Wherever a method is named below, the value is a machine-learned estimate of what it would give, not a calculation or measurement. Some random noise has been added.

Note that the estimated HSE06 binding energy (energy released when two neutral defects form a neutral pair) for a defect pair in WS2 (P63/mmc) with Ag at a site normally held by W next to interstitial C is 1.06 eV.
Question: For a complex of one Zr atom in place of a host W atom and an empty S lattice site at nearest-neighbour separation in monolayer WS2, what is the pair binding energy (energy of the isolated neutral defects minus that of the neutral pair) in estimated HSE06? Answer: 0.8 eV.
Our estimated HSE06 estimate of the pairwise binding energy for the H_Ge substitutional defect next to one P atom in place of a host Si atom in SiGe (remark: all defects neutral) is 1.73 eV.
The estimated HSE06 result for the overall binding energy of a vacancy whose nearest neighbours include one S and one As in Si (Fd-3m) (remark: all defects neutral) is about 4.6 eV.
The estimated HSE06 number for the pair binding strength (energy by which the neutral pair lies below its separate neutral constituents) of H substituting for P with a single Sc interstitial as its nearest neighbour in zinc-blende GaP is 2.5 eV.
If you need the binding energy (separated minus paired, all defects neutral) for the Pt-on-Al substitution immediately neighbouring O at a site normally held by N in wurtzite AlN, estimated HSE06 gives 1.8 eV.
The estimated HSE06 cluster binding energy (isolated neutral vacancy and dopants minus the neutral cluster) for the Ga2Al2V cluster in Si is 4.92 eV.
For an overlayer of Mo(110) on Mo-ended Mo2B(001) (CuAl2 structure) with O at a dose of 8.2e14 cm^-2 at the buried interface (remark: this method has passed no lab check, and failed one on pairs that react), estimated r2SCAN+rVV10 gives the interfacial work of separation as 3.5 J/m2.
Going by estimated r2SCAN+rVV10, the relaxed adhesion energy (work per area to split the interface, minimized over which surface keeps the impurity) for an interface holding F at 0.33 monolayer coverage between In(101) and cubic perovskite-type SrMoO3(110) (remark: this method has passed no lab check, and failed one on pairs that react) should be 0.4 J/m2.
The short answer is that the estimated HSE06 neutral-pair binding energy for Re at a site normally held by Al adjacent to P occupying one O site in LaAlO3 (R-3c) is about 1.84 eV.
When In(101) deposited over 0.54 ML of Zr on YF3(111) (β-YF3 structure) (remark: not checked against measurements) is treated with estimated r2SCAN, the relaxed work of separation (impurity left on the energetically preferred surface) is 0.2 J/m2.
As for Se on the Si sublattice at the interface of Si(001) with an overlayer of Y2In (remark: an idealized interface), the interface segregation energy with estimated r2SCAN comes out at -2.77 eV.
What does estimated HSE06 give for the pair binding energy of a substitutional Ru atom paired with Be on a host lattice site at nearest-neighbour distance in Si (remark: all defects neutral)? about 0.8 eV.
Question: For the Au(001)/MgO(001) (rock salt structure) interface with 3.8e14 atoms/cm² of F (remark: not checked against measurements), what is the relaxed separation work (lower of the values for leaving the impurity on the film or on the substrate) in estimated r2SCAN? Answer: 0.56 J/m2.
In estimated r2SCAN, the relaxed separation energy per unit area associated with the TiAl(101)-on-baddeleyite-type HfO2(111) interface carrying 7.2e14 H atoms per square centimetre (remark: not checked against measurements) is 0.9 J/m2.
